Machine-learning estimates, not calculations

Crystal & Method & Interface separation energy [J/m^2] \\
\hline
film of barium bismuthate (111) on copper indium telluride (110) & ML-estimated r2SCAN+rVV10 & 1.13 \\
film of Ag3Sn (100) on Y3Ge4 (001) & ML-estimated r2SCAN+rVV10 & 1.61 \\